# A fitted model's guesses for possibly hypothetical materials (not simulated directly)

When CuGd2LaO6 (P-1) is calculated with ML-r²SCAN+U+rVV10, the zero-point vibrational energy is 56 meV per atom.

We ran ML-r²SCAN on RhZnCa (Pnma) and found that its interband ε2 at 1.25 eV is 26.

When TlRh6Sc5 (Cmmm) is calculated with ML-r²SCAN, the Fermi-level density of states is 0.23 per eV per atom.

We ran ML-r²SCAN+rVV10 shifted to the HSE06 gap on Ba2SnPbS4 (P-1) and found that its long-wavelength Δn is 0.11.